Machine-learning estimates, not calculations

Task: estimate the ML-estimated HSE06 result for Cr_{i} diffusion in rutile O2Sn (q=+2).
Answer: migration barrier 0.86 eV

Q: What does ML-predicted r2SCAN give for Pd migration by the interstitial mechanism in TiO2 (I41/amd) (anatase, charge +3)?
A: The migration barrier is 1.24 eV.

Task: estimate the ML-r2SCAN result for In_{i} diffusion in wurtzite BeO (q=+1).
Answer: migration barrier 0.99 eV

Task: estimate the ML-estimated HSE06 result for Fe_{i} diffusion in ordered zinc-blende As2GaIn (q=+3).
Answer: migration barrier 0.86 eV

Q: What does ML-HSE06 give for Ga_{i} diffusion in rhombohedral AlLaO3 (q=+3)?
A: The migration barrier is 0.82 eV.

Q: What does ML-estimated HSE06 give for As_{i} diffusion in α-quartz GeO2 (q=+5)?
A: The migration barrier is 1.38 eV.

Q: What does surrogate r2SCAN give for He_{i} diffusion in corundum Al2O3 (q=+2)?
A: The migration barrier is 2.79 eV.

Task: estimate the ML-HSE06 result for N migration by the interstitial mechanism in InP (F-43m) (zinc-blende, charge -1).
Answer: migration barrier 1.69 eV

Q: What does surrogate HSE06 give for Ge_{i} diffusion in CdTe (q=0)?
A: The migration barrier is 0.53 eV.

Task: estimate the ML-predicted HSE06 result for Ge_{i} diffusion in β-Ga2O3 (q=0).
Answer: migration barrier 0.47 eV

Task: estimate the estimated r2SCAN result for N migration by the vacancy mechanism in In2O3 (Ia-3) (bixbyite, on O's site, paired with a vacancy of O, charge -1).
Answer: migration barrier 2.36 eV

Q: What does ML-estimated r2SCAN give for Zn_{i} diffusion in diamond-cubic C (q=+1)?
A: The migration barrier is 0.89 eV.